Approximate values from a learned model for known or invented materials

[ML-DFT-r2SCAN] Nb₄Al₄InB₁₂ in I4/mcm: shear modulus = 116 GPa
[ML-DFT-r2SCAN] SrGaMgSb₂ in I4̄m2: plasma frequency = 3.55 eV
[ML-DFT-r2SCAN] Cu11Se6 in P-1: shear modulus = 16.2 GPa
[ML-r2SCAN+rVV10] AgMnCl₃ in R3c: bulk modulus = 43.7 GPa
[ML-DFT-r2SCAN] Mg₄Zn₃Cu₉O₁₆ in P4₃: shear modulus = 65 GPa
[ML-DFT-HSE06] Hf₂InTe₂ in P2₁/m: predicted band gap = 0.00 eV
[ML-r2SCANh] Na₁₅Ta₂Nb₂O₂₀ in C2/c: predicted band gap = 1.75 eV
[ML-DFT-r2SCAN] largely disordered CaCr on an a-HfSiO₄ substrate (remark: a learned potential made the glass): unrelaxed work of separation = 2.99 J/m²
[ML-DFT-r2SCAN] Ba₃Sr₃Ca in C2/m: shear modulus = 5.8 GPa
[ML-r2SCAN with hybrid band edges] a-Ti₀.₆Ga₀.₄O₁.₃₁N₀.₃₃/InAlAs₂ heterojunction (remark: a learned potential made the glass; this method failed a lab check): electron barrier = 0.47 eV
[ML-HSE06+D3] ScGeSe₃ in R3̄: predicted band gap = 1.76 eV
[ML-r2SCAN+U] Ra₃Ni₂O₆(112̄0) surface in R3̄c: surface energy = 0.67 J/m2
[ML-r2SCAN+rVV10] Lu₂SnO₄ in Immm (remark: without LO-TO splitting): highest zone-center phonon frequency = 609 cm-1
[ML-DFT-r2SCAN] Pt₃YPb₄(112̄1) surface in P3̄m1: work function = 3.96 eV
[ML-DFT-r2SCAN] K₃PS₄(111) surface in Pnma: surface energy = 0.25 J/m2
[ML-DFT-HSE06] Ba₄Zn₄Ge₁₉(310) surface in I4̄3m, from the bulk band edges: ionization energy = 3.98 eV
[ML-DFT-HSE06] Ca₃ZrNi₃F₁₄ in C2: electronic permittivity = 2.31
[ML-RPBE] Y₅In(101) surface in Fddd: adsorption energy of O by RPBE = -3.56 eV
[ML-DFT-r2SCAN] LaSeCl in Pnma: electronic permittivity by r2SCAN = 6.16
[ML-r2SCAN+U and HSE06] BaRa₇Ca₈Cu₈F₄₈ in C2/c: static dielectric constant = 9.9
[ML-DFT-r2SCAN] Co₂IrAg₂ in I4/mmm: shear modulus = 62 GPa
[ML-DFT-r2SCAN] Ti2Pd3Cu3 in R32: shear modulus = 48.1 GPa
[ML-r2SCAN+rVV10 with HSE06 band edges] ZrN(100) contact to ML GaTe (remark: this method failed a lab check): electron barrier = 0.30 eV
[ML-DFT-r2SCAN] Ba2SrNi3Pd3Pt2 in C2/m, (13-1) surface: surface energy = 0.99 J/m2